Estimated by a model fitted to DFT

polar orthorhombic HfO2, Mn on the Hf site next to an O vacancy by ML-HSE06 (remark: shallow levels aren't counted) => thermodynamic -1/-2 level above the valence band 4.48 eV